trigonal Cu2 Ga1 O4 Sc1 (No. 164), point defect F(O)
functional: ML-r²SCAN with HSE06 band edges
remark: further charges may be stable
transition level above valence band (+1/0): 2.42 eV

orthorhombic Mg2 S2 Se1 Zn1 (No. 36), point defect F(Se)
functional: ML-r²SCAN with HSE06 band edges
remark: further charges may be stable
transition level above valence band (+1/0): 2.86 eV

rhombohedral I1 Li2 O6 Sc1 (No. 146), point defect Ni(Sc)
functional: ML-DD-RSH-CAM
remark: further charges may be stable
transition level above valence band (+1/0): 1.29 eV

tetragonal Al2 Co1 Cu2 Fe1 O6 (No. 115), point defect Al(O)
functional: ML-HSE06 hybrid DFT
remark: further charges may be stable
transition level above valence band (+1/0): 1.29 eV

Hg2BeTe3 (Cmc21), I on Te's site
functional: ML-r²SCAN+rVV10 with HSE06 band edges
remark: further charges may be stable
transition level above valence band (+1/0): 1.16 eV

Li3NbO4 (C2/c), O vacancy
functional: ML-HSE06 hybrid DFT
remark: further charges may be stable
transition level above valence band (+1/0): 4.34 eV

MgBe8P6 (P2/c), O on P's site
functional: ML-r²SCAN with HSE06 band edges
remark: further charges may be stable
transition level above valence band (+1/0): 1.40 eV

Si2ON2 (Cmc21), F on O's site
functional: ML-r²SCAN with HSE06 band edges
remark: further charges may be stable
transition level above valence band (+1/0): 3.81 eV

MgCN2 (I-42d), Cr on Mg's site
functional: ML-DD-RSH-CAM
remark: further charges may be stable
transition level above valence band (+1/0): 2.92 eV

monoclinic In4 P6 S18 (No. 12), point defect N(S)
functional: ML-r²SCAN+rVV10 with HSE06 band edges
remark: further charges may be stable
transition level above valence band (+1/0): 0.32 eV

BiAmV2O8 (I-4m2), Mg on V's site
functional: ML-PBE0
remark: further charges may be stable
transition level above valence band (+1/0): 1.01 eV

rhombohedral Br1 Cu1 O2 Sr2 (No. 166), point defect H(i)
functional: ML-HSE06 hybrid DFT
remark: further charges may be stable
transition level above valence band (+1/0): 2.21 eV

NaHg2GaS4 (I-42m), Mg on Na's site
functional: ML-r²SCAN with HSE06 band edges
remark: further charges may be stable
transition level above valence band (+1/0): 1.69 eV

rhombohedral Cd1 In1 Sb1 Te1 (No. 160), point defect O(Sb)
functional: ML-HSE06 hybrid DFT
remark: further charges may be stable
transition level above valence band (+1/0): 0.77 eV

tetragonal Al2 Te3 (No. 141), point defect Te(i)
functional: ML-HSE06 hybrid DFT
remark: further charges may be stable
transition level above valence band (+1/0): 0.41 eV

tetragonal As4 Cd1 Ge2 Mg1 (No. 82), point defect Ti(Cd)
functional: ML-r²SCAN+rVV10 with HSE06 band edges
remark: further charges may be stable
transition level above valence band (+1/0): 0.68 eV

Rb3As4H3S10 (P1), S vacancy
functional: ML-HSE06 hybrid DFT
remark: further charges may be stable
transition level above valence band (+1/0): 0.80 eV

rhombohedral DyOF, point defect N(O)
functional: ML-HSE06 hybrid DFT
remark: further charges may be stable; 4f levels left out
transition level above valence band (+1/0): 2.06 eV

LiBeP (P4/nmm), Mg on Li's site
functional: ML-HSE06 hybrid DFT
remark: further charges may be stable
transition level above valence band (+1/0): 1.79 eV

monoclinic Cu2 Hf1 Se1 Te2 (No. 12), point defect Mg(Cu)
functional: ML-HSE06 hybrid DFT
remark: further charges may be stable
transition level above valence band (+1/0): 0.75 eV

CdZn4S5 (P3m1), Eu on Zn's site
functional: ML-HSE06 hybrid DFT
remark: further charges may be stable
transition level above valence band (+1/0): 0.72 eV

CsTmO2 (I-4), interstitial O
functional: ML-r²SCAN with HSE06 band edges
remark: further charges may be stable; 4f levels left out
transition level above valence band (+1/0): 0.54 eV

tetragonal As4 In2 Si1 Zn1 (No. 121), point defect Al(Zn)
functional: ML-HSE06 hybrid DFT
remark: further charges may be stable
transition level above valence band (+1/0): 1.13 eV

In2SnTe4 (I-4), Te on In's site
functional: ML-HSE06 hybrid DFT
remark: further charges may be stable
transition level above valence band (+1/0): 0.27 eV